Machine-learning estimates, not calculations

[surrogate r2SCAN+rVV10] BaPd (010) on top of In6S7 (001) (remark: this method failed a lab check: work of separation): work of separation = 1.13 J m⁻²